ML estimates for real and hypothetical materials (not calculations):

Calculations on In2Au4AlSn (R-3m) with ML-DFT-r2SCAN yield a plasma energy of 7.5 eV.

With ML-DFT-r2SCAN, we obtain for trigonal Al2 C1 Hf4 N1 (P-3m1) a plasma energy of 3.9 eV.

With ML-DFT-r2SCAN, we obtain for Co2PdZn (P4/mmm) a plasma energy of 6.0 eV.

With ML-r2SCAN+rVV10, we obtain for CuMgAu₂ (P4/nmm, no. 129) a plasma energy of 7.8 eV.

With ML-DFT-r2SCAN, we obtain for orthorhombic magnesium ruthenium antimonide (Mg<sub>3</sub>Ru<sub>2</sub>Sb<sub>3</sub>) (Cmcm) a plasma energy of 2.8 eV.

Calculations on Sc3Ag9Zn2 (Immm) with ML-DFT-r2SCAN yield a plasma energy of 4.1 eV.

Calculations on Mg2Pd9Cu (P4/mmm) with ML-DFT-r2SCAN yield a plasma energy of 5.1 eV.

Calculations on orthorhombic ordered Ba<sub>0.5</sub>Ca<sub>2.5</sub>Ag (Immm) with ML-DFT-r2SCAN yield a plasma energy of 2.9 eV.

Calculations on orthorhombic palladium iridium vanadium selenide (PdIrVSe<sub>4</sub>) (Imma) with ML-DFT-r2SCAN yield a plasma energy of 2.1 eV.

With ML-r2SCAN+rVV10, we obtain for monoclinic strontium platinum nitride (Sr<sub>6</sub>PtN<sub>2</sub>) (C2/m) a plasma energy of 2.1 eV.

With ML-DFT-r2SCAN, we obtain for tetragonal As1 In3 Te2 (P-42m) a plasma energy of 3.4 eV.

Calculations on hexagonal Hf2 In12 Mn18 Sn18 Zn12 Zr3 (P6/mmm) with ML-DFT-r2SCAN yield a plasma energy of 2.6 eV.

Calculations on tetragonal intermetallic TiCr<sub>12</sub> (I4/mmm) with ML-DFT-r2SCAN yield a plasma energy of 2.0 eV.

Calculations on Sc3ZrB8 (P6/mmm) with ML-DFT-r2SCAN yield a plasma energy of 4.8 eV.

Calculations on cubic erbium tantalum antimonide (ErTa<sub>4</sub>Sb<sub>12</sub>) (Im-3) with ML-DFT-r2SCAN yield a plasma energy of 2.3 eV.

With ML-r2SCAN+rVV10, we obtain for Zr2WSiS8 (P312) a plasma energy of 1.1 eV.

With ML-DFT-r2SCAN, we obtain for monoclinic intermetallic Ni<sub>2</sub>RhPt<sub>2</sub> (C2/m) a plasma energy of 5.2 eV.

With ML-DFT-r2SCAN, we obtain for orthorhombic ordered La<sub>2</sub>Al<sub>0.5</sub>Ga<sub>3.5</sub>SnIr<sub>3</sub> (Pmmm) a plasma energy of 3.3 eV.

Calculations on Hf8Zr4IrRu9Rh2 (P4/mmm) with ML-DFT-r2SCAN yield a plasma energy of 3.9 eV.

Calculations on rhombohedral O1 Sc8 Se3 Ti3 (R-3m) with ML-DFT-r2SCAN yield a plasma energy of 1.6 eV.

With ML-DFT-r2SCAN, we obtain for orthorhombic intermetallic Ho<sub>2</sub>Cu<sub>3</sub>Pb<sub>3</sub> (Pmmm) a Drude plasma frequency calculated with r2SCAN of 4.8 eV.

Calculations on Ti5Ru3 (P4/mmm) with ML-DFT-r2SCAN yield a plasma energy of 3.8 eV.

Calculations on orthorhombic ordered La<sub>2</sub>BiSe<sub>0.5</sub>S<sub>0.5</sub> (Imma) with ML-r2SCAN+rVV10 yield a plasma energy of 2.8 eV.

Calculations on hexagonal intermetallic LaPdBi (P-62m) with ML-DFT-r2SCAN yield a plasma energy of 1.0 eV.

With ML-DFT-r2SCAN, we obtain for tetragonal Au6 Cr3 La8 V3 Y2 (I-4m2) a plasma energy of 1.8 eV.

Calculations on NbWSi4 (P4/mmm) with ML-DFT-r2SCAN yield a plasma energy of 3.6 eV.

Calculations on monoclinic intermetallic Zn<sub>5</sub>Ag<sub>5</sub>SnW<sub>3</sub> (P2) with ML-r2SCAN, from the Fermi surface yield an average Drude plasma frequency of 4.1 eV.

With ML-DFT-r2SCAN, we obtain for orthorhombic lanthanum palladium germanide (LaPdGe<sub>2</sub>) (Cmcm) a plasma energy of 4.4 eV.

Calculations on tetragonal scandium indium antimonide (Sc<sub>5</sub>In<sub>2</sub>Sb) (I4/mcm) with ML-DFT-r2SCAN yield a plasma energy of 1.9 eV.

Calculations on orthorhombic molybdenum indium boride (Mo<sub>5</sub>InB<sub>2</sub>) (Immm) with ML-DFT-r2SCAN yield a plasma energy of 4.4 eV.

Calculations on tetragonal intermetallic V<sub>2</sub>RhAl<sub>2</sub> (I4/mmm) with ML-DFT-r2SCAN yield a plasma energy of 3.3 eV.

Calculations on tetragonal intermetallic Zr<sub>2</sub>FeNi (P4/mmm) with ML-DFT-r2SCAN yield a plasma energy of 4.8 eV.